Estimated by a model fitted to DFT

1. Fd-3m YNi2(111) on Pm-3m Na3OCl(110): surrogate r²SCAN+rVV10 (remark: this method failed a lab check: work of separation) work of separation 1.58 J/m^2
2. I41/amd WB(001) on P4/nmm LaSF(001): surrogate r²SCAN+rVV10 (remark: this method failed a lab check: work of separation) work of separation 0.98 J/m^2
3. cubic Ag(111) on tetragonal Mg2NF(101): surrogate r²SCAN+rVV10 (remark: this method failed a lab check: work of separation) work of separation 0.76 J/m^2
4. orthorhombic Ca2SnO4(010) on cubic GaN(111)A: surrogate r²SCAN+rVV10 work of separation 2.75 J/m^2
5. hexagonal Ti2AlN(10-10) on rhombohedral PtCoO2(01-12): surrogate r²SCAN+rVV10 work of separation 2.11 J/m^2
6. tetragonal NbIr(100) on rhombohedral PdCoO2(01-12): surrogate r²SCAN+rVV10 work of separation 3.99 J/m^2
7. cubic ThSe(100) on orthorhombic SiB3(010): surrogate r²SCAN+rVV10 (remark: this method failed a lab check: work of separation) work of separation 2.02 J/m^2
8. hexagonal YB2(10-10) on hexagonal Hf2S(10-10): surrogate r²SCAN+rVV10 work of separation 4.05 J/m^2